Estimates for ideal, clean interfaces

We ran estimated r2SCAN+rVV10 on TiGe2(001) [Fddd] covered by ThSe(100) [Fm-3m] and found that its W_sep is 1.93 J/m². We ran estimated r2SCAN+rVV10 on Hf(0001) [P6_3/mmc] covered by Ta3B2(111) [P4/mbm] and found that its W_sep is 4.67 J/m². We ran estimated r2SCAN+rVV10 on Pm-3m VIr3(100) on Pm-3m ZrRu(111) and found that its W_sep is 5.37 J/m². We ran estimated r2SCAN+rVV10 on GeO2(110) [P4_2/mnm] covered by Sr2In2O5(100) [Ima2] and found that its W_sep is 1.91 J/m². When Pm-3m HfRu(100) on R-3m HgIn(10-14) is calculated with estimated r2SCAN+rVV10, the W_sep is 3.28 J/m². When ScB2(10-11) [P6/mmm] covered by Nb(111) [Im-3m] is calculated with estimated r2SCAN+rVV10, the W_sep is 3.64 J/m². When Fm-3m Rb2TeCl6(111) on R-3m Ba3Nb2O8(0001) is calculated with estimated r2SCAN+rVV10, the W_sep is 0.31 J/m². When V3Si(100) [Pm-3n] covered by TiSi2(010) [Cmcm] is calculated with estimated r2SCAN+rVV10, the W_sep is 3.9 J/m². When P6/mmm NbAu2(11-20) on Fm-3m TiC(100) is calculated with estimated r2SCAN+rVV10, the W_sep is 2.76 J/m². When WB2(10-12) [P6_3/mmc] covered by Nb2C(100) [Pnma] is calculated with estimated r2SCAN+rVV10, the W_sep is 4.44 J/m². We ran estimated r2SCAN+rVV10 on AgInO2(01-12) [R-3m] covered by As(0001) [R-3m] (remark: this method failed a lab check: work of separation) and found that its W_sep is 0.65 J/m². We ran estimated r2SCAN+rVV10 on Al(100) [Fm-3m] covered by Tb(0001) [P6_3/mmc] and found that its W_sep is 2.72 J/m².